Predictions of a model fitted to DFT.

[ML-r²SCAN] Zr4C2BiSb (10-12) surface (space group P-6m2, hexagonal): surface energy per unit area = 1.40 J m-2
[ML-r²SCAN] FeRu8Ga23 (space group Cm, monoclinic): modulus of rigidity = 63 GPa
[ML-r²SCAN] Ge(P2S6)2 (space group I41/a, tetragonal): modulus of rigidity = 7.0 GPa
[ML-r²SCAN] K4MgP14 (001) surface (space group P2/c, monoclinic): IP = 4.34 eV